Surrogate-model predictions

With ML-predicted HSE06, we obtain for a nearest-neighbor pair of a P atom occupying a C site and Na on the C site in diamond a binding energy (positive if they attract) (Fermi level at the conduction band's bottom) of 2.49 eV.